{"compound": "Ti(0001) on ZrO2(110) (polar orthorhombic hafnia structure)", "method": "ML-r²SCAN+rVV10", "remark": "this method failed a lab check", "work of separation [J/m2]": 2.79}